| Crystal | Functional | Remark | Density [g/cm³] |
|---|---|---|---|
| a-TiGeSe (atomic ratio Ti:Ge:Se = 13:3:84) | ML-r2SCAN+rVV10 | a learned potential made the glass | 4.23 |
| a-Te4S | ML-r2SCAN+rVV10 | a learned potential made the glass | 5.26 |
| a-AsTe (atomic ratio As:Te = 8:92) | ML-r2SCAN+rVV10 | a learned potential made the glass | 5.70 |
| amorphous Sn65Ta21Zn14 oxide | ML-r2SCAN+rVV10 | a learned potential made the glass | 6.86 |